## triclinic AlCrFePdO6 (P-1)
ML-DFT-r2SCAN results
heat of formation: -2.0 eV per atom

## hexagonal GdMg6Co30Sb3 (P6_3/mmc)
ML-DFT-r2SCAN results
heat of formation: 0.0 eV per atom